A fitted model's guesses

According to ML-r2SCAN meta-GGA, Ba₆Mg₅In₂RhAu₂₁ in P3m1, trigonal has a Drude plasma energy ħΩ_p of 3.07 eV.
According to ML-r2SCAN meta-GGA, amorphous As38Al30Sc26Ti6 oxynitride with 6% N (remark: a learned potential made the glass) has a predicted Eg including tail states of 3.15 eV.
According to ML-r²SCAN+rVV10 with HSE06 band edges, P21/m HfSe3(001) on Cmc21 Rb2S3(100) has a band offset VBM(HfSe₃) − VBM(Rb₂S₃) of 0.07 eV.
At the ML-r2SCAN meta-GGA level, amorphous silicon calcium lanthanum tungsten oxynitride (Ca/(Si+Ca+La+W) = 0.26, La/(Si+Ca+La+W) = 0.16, W/(Si+Ca+La+W) = 0.12, N/(N+O) = 0.4) (remark: a learned potential made the glass) shows a dielectric constant κ (static) of 13.2.
At the ML-r2SCAN meta-GGA level, Ac2ReO5 in I4/m shows a shear modulus of elasticity of 57 GPa.
At the ML-r²SCAN+rVV10 level, a-Bi₀.₂₄Sn₀.₂₃S₀.₅₃ (remark: a learned potential made the glass) shows a ΔEf of -0.30 eV per atom.
At the ML-HSE06 + spin-orbit coupling level, the AlSb/AlGaAs (68.75% Al) heterojunction on GaSb(001) (remark: this method failed a lab check) shows a band offset VBM(AlSb) − VBM(Al₀.₆₈₇₅Ga₀.₃₁₂₅As) of 0.23 eV.
At the ML-r²SCAN with HSE06's shift level, a-Al₀.₈₂La₀.₀₉Zr₀.₀₉O₁.₅₅ (remark: a learned potential made the glass; this method failed a lab check) shows a predicted optical gap E_opt from Tauc extrapolation of 5.93 eV.
At the ML-HSE06 hybrid DFT level, Cs₂ZnBr₄ in P2₁/c, monoclinic shows a clamped-ion dielectric permittivity ε(∞) of 2.83.
At the ML-r²SCAN with HSE06 band edges level, N on Te's site in Co2Si3Te3 in R-3 (in the growth that favours it most) (remark: further charges may be stable) shows a defect formation energy at mid-gap of 4.47 eV.
At the ML-r2SCAN meta-GGA level, MnZnHf₂O₆ in Pmmm, orthorhombic shows an effective mass of holes of 5.2 m₀.
According to ML-HSE06 hybrid DFT, Ge₁₇Se₂ in R3̄m, rhombohedral has a predicted Eg of 0.48 eV.
According to ML-r2SCAN meta-GGA, Na₅Si₃Ag₃S₁₀ in I4̄m2, tetragonal has an electron effective mass m* of 0.35 m₀.
At the ML-r2SCAN meta-GGA level, amorphous SiO2/HfO2 with an oxide layer of 75% Dy and 25% Eu (remark: a learned potential made the glass; this method failed a lab check; the HfO2 is largely crystalline) shows a shift in threshold voltage of -0.406 V.
According to ML-HSE06 hybrid DFT, LiTiMoS4 in I4/m has a clamped-ion dielectric permittivity ε(∞) of 10.3.
At the ML-r²SCAN+U level, Be₃Mn₄Si₃O₁₂S in Pnma, orthorhombic shows an E_form of -2.67 eV per atom.
According to ML-r2SCAN meta-GGA, a-Si₀.₈Sc₀.₁₅Y₀.₀₅O₁.₉ (remark: a learned potential made the glass) has a predicted Eg including tail states of 4.58 eV.
According to ML-r2SCAN meta-GGA, amorphous Sn63Al28Sb9 oxide (remark: a learned potential made the glass) has a dielectric constant κ (static) of 13.2.
At the ML-r2SCAN meta-GGA level, RbScInO₂ in R3̄m, rhombohedral shows an E_form of -2.25 eV per atom.
At the ML-r²SCAN+rVV10 with HSE06 band edges level, Fm-3m LaS(100) on P21/m Zn3Mo2O9(001) (remark: this method failed a lab check) shows a Schottky barrier height for electrons of 0.62 eV.
According to ML-r²SCAN+rVV10, Fm-3m K2Se(110) on P-1 HfZrO4(001) [baddeleyite (001)] (remark: this method failed a lab check) has an ideal work of separation (W_sep) of 0.85 J m⁻².
At the ML-r2SCAN meta-GGA level, a dilute Sc solute in Ag in Fm3̄m, cubic shows a solution energy E_sol (elemental solute reference) of -0.50 eV.
At the ML-r2SCAN meta-GGA level, a (131) slab of W₅Tm₄Ge in Cmmm, orthorhombic shows a workfunction of 3.66 eV.
According to ML-r²SCAN+rVV10 with HSE06 band edges, the ScAs (100) (Fm3̄m)/RbSmS₂ (101̄4) (R3̄m) interface, coincidence cell 3 (remark: this method failed a lab check; 4f levels left out) has a Schottky barrier height for electrons of 1.04 eV.